Rough figures, taken from calculations and perturbed at random

## monoclinic ZrO2 [P21/c], Y on the Zr sublattice paired with Ca occupying one Zr site at nearest-neighbour distance
approximate HSE06 results
pair binding energy (Ca_Zr(-2) + Y_Zr(-1) → Ca_Zr–Y_Zr(-3)): 0 eV

## diamond cubic Si [Fd-3m], gallium atom occupying a silicon site paired with phosphorus substituting for silicon
approximate HSE06 results
binding energy in the neutral charge state: 1.88 eV